* amorphous Si0.93Zn0.07O0.461N0.979: ML-r2SCAN+rVV10 (remark: a learned potential made the glass) E_form -1.54 eV per atom
* amorphous (Al2O3)0.613(SrO)0.258(ZrO2)0.129: ML-r2SCAN+rVV10 (remark: a learned potential made the glass) E_form -3.29 eV per atom
* amorphous In55Si45 oxynitride with 32% N: ML-r2SCAN+rVV10 (remark: a learned potential made the glass) E_form -1.80 eV per atom
* amorphous (ZrO2)0.73(TeO2)0.27: ML-r2SCAN+rVV10 (remark: a learned potential made the glass) E_form -2.95 eV per atom
* Zr64Cr11Sb5B20 glass (at.%): ML-r2SCAN meta-GGA (remark: a learned potential made the glass) E_form -0.14 eV per atom
* amorphous Zr67Ti17Al16 oxide: ML-r2SCAN+rVV10 (remark: a learned potential made the glass) E_form -3.54 eV per atom
* amorphous (Ta2O5)0.504(SiO2)0.32(La2O3)0.096(TiO2)0.08: ML-r2SCAN+rVV10 (remark: a learned potential made the glass) E_form -3.12 eV per atom
* amorphous Sr44As33Se23 (at.%): ML-r2SCAN+rVV10 (remark: a learned potential made the glass) E_form -1.32 eV per atom